Crystal; Functional; Remark; Electron barrier from the first layer into the second [eV]
AlAs0.5Sb0.5/In0.5625Al0.0625Ga0.375As0.5Sb0.5 on GaSb(110); ML-HSE06 + spin-orbit coupling; this method failed a lab check; -0.69
In0.125Al0.1875Ga0.6875Sb/In0.375Al0.5625Ga0.0625As on AlP0.25Sb0.75(110); ML-HSE06 + spin-orbit coupling; this method failed a lab check; -0.41